Surrogate-model predictions

| compound | theory | work of separation per unit area [J/m2] |
|---|---|---|
| P63/mcm Ti5Si3(0001) on Im-3m K(100) | estimated r2SCAN+rVV10 | 0.94 |
| Fm-3m CaSe(100) on P-3m1 La2O2Se(0001) | estimated r2SCAN+rVV10 | 0.64 |